# Neural-network predictions for materials that may not exist

ML-r2SCAN gives a neutral vacant O site (Va$_{O}$) in triclinic V$_2$Sr$_2$O$_7$ (P$\bar{1}$, no. 2) (O-rich) a defect formation energy of 4.5 eV.

ML-r2SCAN+rVV10 gives a neutral Ag vacancy in TlAgHg2Se4 (Pmn21) (Ag-rich) a defect formation energy of 0.9 eV.

ML-r2SCAN gives a neutral vacant Mn site (Va$_{Mn}$) in orthorhombic Ga$_5$MnV$_6$ (Cmmm, no. 65) (Mn-rich) a defect formation energy of 1.5 eV.

ML-r2SCAN gives a neutral vacant Sc site (Va$_{Sc}$) in tetragonal CrNiSc$_2$C (P4/mmm, no. 123) (Sc-rich) a defect formation energy of 3.7 eV.

ML-r2SCAN gives a neutral vacant Zn site (Va$_{Zn}$) in cubic Al$_6$Zn$_4$O$_{12}$Te (I$\bar{4}$3m, no. 217) (Zn-rich) a defect formation energy of 6.3 eV.

ML-r2SCAN+rVV10 gives a neutral Ag vacancy in CaIn16Ag14Te11S21 (P2/m) (Ag-rich) a defect formation energy of 0.5 eV.

ML-r2SCAN gives a neutral N vacancy in Ba3GaN3 (P63/m) (N-rich) a defect formation energy of 0.8 eV.

ML-HSE06+D3 predicts that a neutral vacant Nb site (Va$_{Nb}$) in rhombohedral ErSiNb$_3$ (R$\bar{3}$, no. 148) (Nb-rich) has a defect formation energy of 2.2 eV.

ML-r2SCAN gives a neutral Fe vacancy in Ga2Fe6Sn4Pt27 (C2) (Fe-rich) a defect formation energy of 1.1 eV.

ML-r2SCAN predicts that a neutral vacant O site (Va$_{O}$) in triclinic CdSrSb$_2$As$_2$O$_8$ (P$\bar{1}$, no. 2) (O-rich) has a defect formation energy of 3.2 eV.

ML-r2SCAN predicts that a neutral vacant O site (Va$_{O}$) in tetragonal spinel Zn$_2$GeO$_4$ (O-rich) has a defect formation energy of 4.6 eV.

ML-r2SCAN gives a neutral vacant Ca site (Va$_{Ca}$) in orthorhombic BiRh$_2$Ca$_2$ (Fdd2, no. 43) (Ca-rich) a defect formation energy of 2.5 eV.